largely disordered Zr3Pt–ZrO2 interface by ML-DFT-r2SCAN (remark: a learned potential made the glass; this method failed a lab check) → effective work function (EWF) 3.62 eV
Si-Ti-Al-Zr-O glass (cation ratio Si:Ti:Al:Zr = 57:21:14:8) by ML-r²SCAN+rVV10 (remark: a learned potential made the glass) → tensile modulus 74 GPa
TiSb on 3C-SiC(001) by ML-r²SCAN with HSE06 band edges (remark: this method failed a lab check) → barrier height ΦBn 0.24 eV
Al0.4375Ga0.5625As0.375P0.625/CdS on a (110) Al0.75Ga0.25As substrate by ML-HSE06+SOC (remark: this method failed a lab check) → hole barrier from the first layer into the second layer 0.97 eV
MgMn4AlC2 (P-6m2, no. 187) by ML-DFT-r2SCAN → estimated bandgap energy 0.00 eV
Ga4H4O2N2 (P21/c, no. 14) by ML-r²SCAN+rVV10 → effective mass of holes 2.29 m_e
RaBaCaIrO6 (F-43m, no. 216), (111) facet by ML-DFT-r2SCAN → surface formation energy 1.15 J/m^2
Sr21GePd4 (I23) by ML-DFT-r2SCAN → shear modulus of elasticity 8.8 GPa
RhGe on 6H-SiC(0001) by ML-DFT-r2SCAN → areal energy density of the interface 1.39 J/m^2
LaH2/β-Ga2O3(001) Schottky contact by ML-DFT-r2SCAN → areal energy density of the interface -3.16 J/m^2
Ag(111)/RbF(100) by ML-r²SCAN+rVV10 with HSE06 band edges (remark: this method failed a lab check) → barrier height ΦBn 3.50 eV
BH3Se (Pmc21, no. 26) by ML-r²SCAN+rVV10 (remark: without LO-TO splitting) → highest Γ-point phonon frequency 3039 1/cm
(Te0.9Zr0.1)O2 glass by ML-r²SCAN+rVV10 (remark: a learned potential made the glass) → mass density (ρ) 5.50 g/cc
Ge23MoN32 (R-3m, no. 166) by ML-DFT-r2SCAN → bulk modulus 250 GPa
Pd(111) grown on TiS2(0001) by ML-r²SCAN+rVV10 (remark: this method failed a lab check) → work per unit area to separate the interface into two free surfaces 1.60 J/m^2
Ti(0001) on CaMoO4(001) (scheelite structure) by ML-r²SCAN+rVV10 with HSE06 band edges → barrier height ΦBn 0.58 eV